Surrogate-model predictions

4H-SiC (space group P63mc), Pd on C's site next to interstitial F / estimated HSE06 (remark: shallow levels aren't counted) / transition level ε(0/−1) measured from the VBM 1.76 eV
monoclinic HfO2 (space group P21/c, monoclinic), Lu–Co defect pair (Lu_Hf–Co_i) / ML-HSE06 (remark: shallow levels aren't counted) / transition level ε(0/−1) measured from the VBM 4.31 eV